Calculated results with some random noise added

| crystal | case | functional | remark | ε(+2/0) − E_V [eV] |
|---|---|---|---|---|
| monoclinic HfO2 | Ba_Hf-V_O complex | approximate HSE06 | the host may rearrange around Ba_Hf–v_O(+2); a lower state of Ba_Hf–v_O(+2) may be missing | 1.04 |